formula & space group & functional & estimated Eg^dir [eV] \\
\hline
Mg3Hf2ZrN6 & C2/m & ML-GW (G₀W₀@r2SCAN) & 3.2 \\
Cs3MnPb4 & Cmcm & ML-DFT-HSE06 & 0.8 \\
Sc4ZnCdO8 & Pnma & ML-DFT-r2SCAN & 3.4 \\
Rb2HfTeP2Se2 & Cm & ML-HSE06+D3 & 1.4 \\